Compound & Symmetry & Case & Theory & Remark & Trap level E_t − E_v (0/-) [eV] \\
\hline
calcium manganese aluminum sulfide (Ca2MnAlS5) & Cmc21 & calcium-site vacancy & ML-HSE & further charges may be stable & 0.41 \\